# Neural-network predictions for real and hypothetical materials (not first-principles results)

monoclinic CoV2O6 in C2/m, #12; ML-r2SCAN+rVV10; vibrational free energy (1000 K): -190 meV/atom
monoclinic HgSb4Te3 in P2/c, #13; ML-r2SCAN+rVV10; vibrational free energy (1000 K): -569 meV/atom
hexagonal Mo3S4 in P63/m, #176; ML-r2SCAN meta-GGA; vibrational free energy (1000 K): -296 meV/atom
rhombohedral CsYTe3O8 in R-3, #148; ML-r2SCAN meta-GGA; vibrational free energy (1000 K): -303 meV/atom
rhombohedral Co(GaO)2(PO4)2 in R3, #146; ML-r2SCAN+U; vibrational free energy (1000 K): -168 meV/atom
orthorhombic Sc2Al9V9Fe4 in Ima2, #46; ML-r2SCAN meta-GGA; vibrational free energy (1000 K): -288 meV/atom
triclinic Ba2CaCu2SrO6 in P-1, #2; ML-r2SCAN meta-GGA; vibrational free energy (1000 K): -304 meV/atom
orthorhombic CaIn2Te4 in Cccm, #66; ML-r2SCAN+rVV10; vibrational free energy (1000 K): -529 meV/atom
monoclinic NiMn2Te4 in C2/m, #12; ML-r2SCAN+rVV10; vibrational free energy (1000 K): -483 meV/atom
monoclinic Gd2O2(SO4) in C2/c, #15; ML-r2SCAN meta-GGA; vibrational free energy (1000 K): -198 meV/atom
rhombohedral NiThF6 in R-3, #148; ML-r2SCAN+U; vibrational free energy (1000 K): -312 meV/atom
monoclinic Rb2CdSb2O7 in C2/c, #15; ML-r2SCAN meta-GGA; vibrational free energy (1000 K): -290 meV/atom
monoclinic SrZnOSe in Cc, #9; ML-r2SCAN+rVV10; vibrational free energy (1000 K): -374 meV/atom
cubic Al2InGa2P5 in Pm-3m, #221; ML-r2SCAN meta-GGA; vibrational free energy (1000 K): -337 meV/atom
rhombohedral Mg2AlSbO6 in R3, #146; ML-r2SCAN meta-GGA; vibrational free energy (1000 K): -146 meV/atom
monoclinic Ac2Zn2H4Pd2O9 in P21/c, #14; ML-r2SCAN meta-GGA; vibrational free energy (1000 K): -172 meV/atom
tetragonal CsNi2As2 in I4/mmm, #139; ML-r2SCAN+rVV10; vibrational free energy (1000 K): -444 meV/atom
Zr2SnPdBi2 in I-42d; ML-r2SCAN meta-GGA; vibrational free energy (1000 K): -456 meV/atom
monoclinic InCrCl6 in C2, #5; ML-r2SCAN+U+rVV10; vibrational free energy (1000 K): -372 meV/atom
monoclinic ScSbSe3 in P21/m, #11; ML-r2SCAN+rVV10; vibrational free energy (1000 K): -441 meV/atom
orthorhombic LaGaO3 in Pnma, #62; ML-r2SCAN+U; vibrational free energy (1000 K): -247 meV/atom
rhombohedral CsDyS2 in R-3m, #166; ML-r2SCAN meta-GGA; vibrational free energy (1000 K): -437 meV/atom
GeV2O7 in P21; ML-r2SCAN meta-GGA; vibrational free energy (1000 K): -188 meV/atom
rhombohedral BeNiTi2O6 in R3, #146; ML-r2SCAN+U; vibrational free energy (1000 K): -154 meV/atom